Estimates, from a fitted model

For each compound: ML-estimated average atomic volume [Å³]; ML-estimated heat of formation [eV/atom]
Hg3LiSbO6 is 13.8, -1.1
BiNbSr2O6 is 14.7, -2.7
LiVH4CO3 is 9.6, -1.3
V2CuS3I is 19.1, -0.9
CsYCO3F2 is 16.3, -3.0
KH4AsN2O2 (space group P4_32_12) is 11.5, -0.79
CoNaRb3Cl6 is 28, -1.9
Ba2H6V4O4F is 11.4, -1.6
FeMg2O3F is 10.6, -2.7
Ba17Tb16Cd8Pt4O57 is 15.4, -2.9
V4GeS4O8 is 16.4, -1.8
Al2SrGe2O8 is 14.3, -2.8
SiGeS is 20, -0.33
NbLiSiO5 is 11.6, -2.9
Si2Ru is 13.8, -0.50
Y2SbH6 is 12.1, -0.54
SnTa2Ir is 17.6, -0.37
BiGa2Te is 29, -0.32
H8Nd2O16Se3 is 11.6, -1.6
KCeTe2 is 38, -1.7
Sn2Ti3As6O25 is 13.6, -1.9
BAu4 is 15.3, 0.15
NdGe3H6BrN2 is 15.2, -0.51
Ga4SnB2Mo4O19 is 10.9, -2.2